# Estimates from a network trained on simulations for known or invented materials

Q: What does ML-r2SCAN meta-GGA give for Ba3Sc2WO9 [Immm]?
A: The predicted least direct gap slope with log volume is 1.13 eV.

Task: estimate the ML-r2SCAN meta-GGA result for O26 Tc4 Te4 Tm4 [P-1, #2] (remark: 4f levels left out).
Answer: predicted least direct gap slope with log volume 1.29 eV

Task: estimate the ML-r2SCAN meta-GGA result for Ca1 Ge2 Ra2 S6 [Cmm2, #35].
Answer: predicted least direct gap slope with log volume 0.40 eV

Q: What does ML-r2SCAN meta-GGA give for DyBS3 [Pnma] (remark: 4f levels left out)?
A: The predicted least direct gap slope with log volume is 0.96 eV.

Q: What does ML-r2SCAN+U give for Ce2 O4 Ra1 [Pnma, #62]?
A: The predicted least direct gap slope with log volume is 3.97 eV.

Task: estimate the ML-r2SCAN+rVV10 result for Ba2Lu6SiS13 [P3m1].
Answer: predicted least direct gap slope with log volume 2.63 eV

Task: estimate the ML-r2SCAN meta-GGA result for Ba1 N2 O2 Si2 [P1, #1].
Answer: predicted least direct gap slope with log volume -3.15 eV

Task: estimate the ML-r2SCAN meta-GGA result for La2 Li1 S5 Sc1 [Pnma, #62].
Answer: predicted least direct gap slope with log volume 1.65 eV

Task: estimate the ML-r2SCAN meta-GGA result for Cu2 O5 Se1 [C2/m, #12].
Answer: predicted least direct gap slope with log volume 0.34 eV

Q: What does ML-r2SCAN meta-GGA give for Al1 O5 Sb1 Sr2 [P2$_{1}$2$_{1}$2$_{1}$, #19]?
A: The predicted least direct gap slope with log volume is -0.06 eV.

Task: estimate the ML-r2SCAN meta-GGA result for Cs1 O3 Re1 S1 [P2$_{1}$/c, #14].
Answer: predicted least direct gap slope with log volume 0.69 eV

Task: estimate the ML-r2SCAN meta-GGA result for Li2 Mg1 S4 Sn1 [I-42m, #121].
Answer: predicted least direct gap slope with log volume -2.34 eV